Compound, Functional, Remark, Conduction band offset (second layer relative to the first layer) [eV]
BiScO₃/Ba₀.₅Pb₀.₅Zr₀.₅Sn₀.₅O₃ on a (001) SrTiO₃ substrate, an ML model of a dielectric-dependent hybrid + spin-orbit coupling, this method failed a lab check, 0.13
β-Al1.25Ga0.75O3/β-In0.25Ga1.75O3 on β-Al0.5Ga1.5O3(001), an ML model of a dielectric-dependent hybrid + spin-orbit coupling, this method failed a lab check, -1.35
NaNbO₃/Ba₀.₅Sr₀.₅TiO₃ on a (001) BaTiO₃ substrate, an ML model of a dielectric-dependent hybrid + spin-orbit coupling, this method failed a lab check, 0.26
KTaO₃/SrZr₀.₇₅Hf₀.₂₅O₃ on a (001) Ba₀.₅Sr₀.₅Sn₀.₂₅Ti₀.₇₅O₃ substrate, an ML model of a dielectric-dependent hybrid + spin-orbit coupling, this method failed a lab check, 2.00
Ba₀.₅Ca₀.₅SnO₃/Ba₀.₅Pb₀.₅SnO₃ on a (001) SrSnO₃ substrate, an ML model of a dielectric-dependent hybrid + spin-orbit coupling, this method failed a lab check, -0.24
SrHfO₃/La₀.₅Y₀.₅Al₀.₅Lu₀.₅O₃ on a (001) LaScO₃ substrate, an ML model of a dielectric-dependent hybrid + spin-orbit coupling, this method failed a lab check, 0.95
La0.5Y0.5LuO3/SrSnO3 on SrSnO3(001), an ML model of a dielectric-dependent hybrid + spin-orbit coupling, this method failed a lab check, -3.30
La0.5Bi0.5InO3/LaInO3 on KTaO3(001), an ML model of a dielectric-dependent hybrid + spin-orbit coupling, this method failed a lab check, 0.27
KTa₀.₂₅Sb₀.₇₅O₃/SrSnO₃ on a (001) LSAT substrate, an ML model of a dielectric-dependent hybrid + spin-orbit coupling, this method failed a lab check, 1.10
LaYO₃/LaInO₃ on a (001) BaSnO₃ substrate, an ML model of a dielectric-dependent hybrid + spin-orbit coupling, this method failed a lab check, -1.88
PbTiO₃/KTa₀.₇₅Sb₀.₂₅O₃ on a (001) GdScO₃ substrate, an ML model of a dielectric-dependent hybrid + spin-orbit coupling, this method failed a lab check, 0.34
SrZrO₃/PbTiO₃ on a (001) KTaO₃ substrate, an ML model of a dielectric-dependent hybrid + spin-orbit coupling, this method failed a lab check, -1.95
BaSnO₃/CaHfO₃ on a (001) SrZrO₃ substrate, an ML model of a dielectric-dependent hybrid + spin-orbit coupling, this method failed a lab check, 3.57
Ba₀.₅Pb₀.₅HfO₃/SrZr₀.₇₅Hf₀.₂₅O₃ on a (001) Ba₀.₅Pb₀.₅HfO₃ substrate, an ML model of a dielectric-dependent hybrid + spin-orbit coupling, this method failed a lab check, 0.75
CaZrO₃/KTa₀.₇₅Sb₀.₂₅O₃ on a (001) SrTiO₃ substrate, an ML model of a dielectric-dependent hybrid + spin-orbit coupling, this method failed a lab check, -2.10
La₀.₅Bi₀.₅ScO₃/YAl₀.₅Lu₀.₅O₃ on a (001) PbSn₀.₅Ti₀.₅O₃ substrate, an ML model of a dielectric-dependent hybrid + spin-orbit coupling, this method failed a lab check, 2.38
LaLuO₃/SrTiO₃ on a (001) PbSnO₃ substrate, an ML model of a dielectric-dependent hybrid + spin-orbit coupling, this method failed a lab check, -3.35
LaIn₀.₂₅Lu₀.₇₅O₃/Ba₀.₅Pb₀.₅SnO₃ on a (001) PrScO₃ substrate, an ML model of a dielectric-dependent hybrid + spin-orbit coupling, this method failed a lab check, -3.43
NaTa₀.₇₅Nb₀.₂₅O₃/SrHfO₃ on a (001) LaAl₀.₂₅Sc₀.₇₅O₃ substrate, an ML model of a dielectric-dependent hybrid + spin-orbit coupling, this method failed a lab check, 2.23
β-Al₀.₇₅Ga₁.₂₅O₃/β-Al₁.₂₅In₀.₂₅Ga₀.₅O₃ on a (2̄01) β-Al₀.₅Ga₁.₅O₃ substrate, an ML model of a dielectric-dependent hybrid + spin-orbit coupling, this method failed a lab check, 0.17
LaScO₃/Sr₀.₅Ca₀.₅Sn₀.₅Ti₀.₅O₃ on a (001) AgNbO₃ substrate, an ML model of a dielectric-dependent hybrid + spin-orbit coupling, this method failed a lab check, -1.41
La₀.₅Bi₀.₅LuO₃/Sr₀.₅Ca₀.₅ZrO₃ on a (001) SrHfO₃ substrate, an ML model of a dielectric-dependent hybrid + spin-orbit coupling, this method failed a lab check, 0.78
K₀.₅Na₀.₅TaO₃/YScO₃ on a (001) CaHf₀.₇₅Ti₀.₂₅O₃ substrate, an ML model of a dielectric-dependent hybrid + spin-orbit coupling, this method failed a lab check, 2.93
Ba₀.₅Pb₀.₅Zr₀.₅Hf₀.₅O₃/PbHf₀.₂₅Sn₀.₇₅O₃ on a (001) YLuO₃ substrate, an ML model of a dielectric-dependent hybrid + spin-orbit coupling, this method failed a lab check, -0.77
β-In₀.₂₅Ga₁.₇₅O₃/β-Al₁.₂₅In₀.₂₅Ga₀.₅O₃ on a (2̄01) β-Al₁.₂₅Ga₀.₇₅O₃ substrate, an ML model of a dielectric-dependent hybrid + spin-orbit coupling, this method failed a lab check, 0.86
β-Al₀.₇₅Ga₁.₂₅O₃/β-Al₀.₇₅In₀.₂₅GaO₃ on a (2̄01) β-Al₀.₅Ga₁.₅O₃ substrate, an ML model of a dielectric-dependent hybrid + spin-orbit coupling, this method failed a lab check, -0.09
Sr₀.₅Pb₀.₅Zr₀.₇₅Hf₀.₂₅O₃/LaScO₃ on a (001) BaZr₀.₂₅Ge₀.₇₅O₃ substrate, an ML model of a dielectric-dependent hybrid + spin-orbit coupling, this method failed a lab check, 1.33
β-AlIn₀.₅Ga₀.₅O₃/β-Al₁.₂₅In₀.₂₅Ga₀.₅O₃ on a (010) β-Al₀.₇₅Ga₁.₂₅O₃ substrate, an ML model of a dielectric-dependent hybrid + spin-orbit coupling, this method failed a lab check, 0.81
LaScO₃/NaSbO₃ on a (001) SrZr₀.₅Sn₀.₅O₃ substrate, an ML model of a dielectric-dependent hybrid + spin-orbit coupling, this method failed a lab check, -3.97
K0.5Ag0.5Nb0.75Sb0.25O3/BiIn0.25Lu0.75O3 on K0.5Ag0.5Nb0.75Sb0.25O3(001), an ML model of a dielectric-dependent hybrid + spin-orbit coupling, this method failed a lab check, 1.71
Sr₀.₅Pb₀.₅Zr₀.₇₅Hf₀.₂₅O₃/CaHfO₃ on a (001) SrTiO₃ substrate, an ML model of a dielectric-dependent hybrid + spin-orbit coupling, this method failed a lab check, 1.55
β-Al1.25Ga0.75O3/β-Al0.25In0.25Ga1.5O3 on β-Al0.75Ga1.25O3(010), an ML model of a dielectric-dependent hybrid + spin-orbit coupling, this method failed a lab check, -1.41